Estimates, from a fitted model

# ML-estimated volume per atom [Å³]; ML-estimated thermal conductivity λ [W/m·K]
B5HSe10Sr2 is 23 1.4
CaCdPt is 22 53
Y4Ti0.9Cr0.1Si2O9F6 is 12.7 2.9
AgAl4C3In2O8Rb12 is 24 0.9
FH3NaO4P is 10.7 1.2
BaCaSn is 38 1.1
CaPrSi is 28 3.4
Ag2BiPWO8 is 13.6 0.70